Estimates, from a fitted model

# ML-estimated linear thermal expansion coefficient [10⁻⁶ K⁻¹]; ML-estimated Debye temperature [kelvins]; ML-estimated total thermal conductivity [W/(cm K)]; ML-estimated enthalpy of formation [eV atom⁻¹]
Nb1 O6 Sm1 Sr2 8.6, 430, 0.0196, -3.37
Li2BaCr2O8 19.3, 350, 0.0243, -2.28
Eu2 O17 W5 7.0, 330, 0.0232, -2.49
Mg1 O9 Sr3 Ta2 8.7, 450, 0.0298, -3.34
Cu1 Fe1 Se4 Zn2 8.4, 250, 0.0416, -0.58
Ce0.04Sc0.96Ag 15.5, 270, 0.274, -0.27
Co1 Ge1 Mg1 O4 9.0, 600, 0.0465, -2.19
Al3 Ba3 N5 9.8, 350, 0.0285, -1.24
H7 Li3 Sr2 23.0, 550, 0.0410, -0.53
Ni0.24Pd0.76 13.4, 310, 0.82, -0.04
ZrTiCdC 8.6, 400, 0.261, -0.63
NaOs0.2Ru0.8F6 23.7, 220, 0.0158, -2.19
LaF13 (Fm-3c) 26.6, 180, 0.0161, -1.24
Nd0.02O3Pr1.98 12.2, 340, 0.0271, -3.75
Al2 Fe1 13.5, 600, 0.092, -0.30
B1 Dy1 Ni1 9.5, 340, 0.152, -0.52